compound; symmetry; theory; result
Ti3Y2Co2; No. 12; ML-r2SCAN; transport spin polarization 7 %
BiZrTe; No. 194; ML-r2SCAN; B/G 1.95
Y2TiCo2; No. 71; ML-r2SCAN; interband imaginary permittivity ε″ at 0.5 eV 53
CeVAs; Pnma; ML-r2SCAN; ferromagnetic stabilization energy relative to the lowest competing magnetic order -43 meV per magnetic atom
YIr12B6; No. 166; ML-r2SCAN; figure of merit ρλ along the optimal transport axis 14.6 ×10⁻¹⁶ Ω m²
Cs4Bi2O5; No. 15; ML-r²SCAN+U and HSE06; frequency of the strongest IR mode 463 cm-1
Sr3Ni2Zn3; No. 63; ML-r2SCAN; lowest free-carrier plasma energy 2.15 eV
Eu2Sn2SeF12; No. 44; ML-r2SCAN; second-order elastic constant C11 120 GPa